These calculated values have been blurred a little, so none is exact.

The table lists the approximate r2SCAN+rVV10 with HSE06 band edges VBO (ScPdSb relative to MgF2) for F-43m ScPdSb(110) on P42/mnm MgF2(110) as 7.71 eV.
According to approximate r2SCAN+rVV10 with HSE06 band edges, the VBO (MoO3 relative to Ca3BN3) for MoO3(100) (Pnma) deposited on Ca3BN3(100) (P4/mmm) equals -3.3 eV.
Approximate r2SCAN+rVV10 with HSE06 band edges VBO (Te relative to AlInAs2) for P3121 Te(10-10) on P-4m2 AlInAs2(001) [zincblende (100)]: 0.22 eV.
Turning to F-43m SiC(100) on Pnnm OsP2(101), the approximate r2SCAN+rVV10 with HSE06 band edges VBO (SiC relative to OsP2) amounts to -0.28 eV.
As for Rh2O3(100) (Pbcn) deposited on Rb2PtC2(10-10) (P-3m1), the VBO (Rh2O3 relative to Rb2PtC2) with approximate r2SCAN+rVV10 with HSE06 band edges comes out at -1.6 eV.
Applied to PrOI(001) (P4/nmm) deposited on SrO(100) (Fm-3m) (remark: 4f levels left out), approximate r2SCAN+rVV10 with HSE06 band edges gives the VBO (PrOI relative to SrO) as -1.76 eV.
Property: VBO (BN relative to SrBi2O4); system: BN(110) (F-43m) deposited on SrBi2O4(100) (C2/m); approximate r2SCAN+rVV10 with HSE06 band edges value: -0.3 eV.
Based on approximate r2SCAN+rVV10 with HSE06 band edges, the VBO (Cu2O relative to GeTe) for Cu2O(110) (Pn-3m) deposited on GeTe(110) (Fm-3m) is estimated at about -1.18 eV.
In the approximate r2SCAN+rVV10 with HSE06 band edges description of As2Te3(001) (C2/m) deposited on InSe(0001) (P63/mmc), the VBO (As2Te3 relative to InSe) is about 0.25 eV.
Entry for Sr3Ti2O7(001) (I4/mmm) deposited on InSbS3(001) (Pnma): approximate r2SCAN+rVV10 with HSE06 band edges VBO (Sr3Ti2O7 relative to InSbS3) = 1.0 eV.
As for Cmc21 BaMgF4(010) on F-43m SiGe(110), the VBO (BaMgF4 relative to SiGe) with approximate r2SCAN+rVV10 with HSE06 band edges comes out at -7.71 eV.
Evaluating the VBO (SnO2 relative to LaOF) for SnO2(100) (P42/mnm) deposited on LaOF(100) (P4/nmm) with approximate r2SCAN+rVV10 with HSE06 band edges gives -1.0 eV.
Within approximate r2SCAN+rVV10 with HSE06 band edges, the VBO (NdScO3 relative to BaTe3) for Pnma NdScO3(101) on P-421m BaTe3(001) (remark: 4f levels left out) comes to about -2.09 eV.
At the approximate r2SCAN+rVV10 with HSE06 band edges level, the VBO (Mg4Ta2O9 relative to La2SiO5) for Mg4Ta2O9(0001) (P-3c1) deposited on La2SiO5(010) (P21/c) is -1.02 eV.
For the VBO (SrZrO3 relative to CaIn2P2) of SrZrO3(110) (Pm-3m) deposited on CaIn2P2(10-10) (P63/mmc), approximate r2SCAN+rVV10 with HSE06 band edges yields -4.48 eV.
If approximate r2SCAN+rVV10 with HSE06 band edges is used for Li3N(10-10) (P6/mmm) deposited on ZnAs(100) (Pbca), the resulting VBO (Li3N relative to ZnAs) is about 0.41 eV.
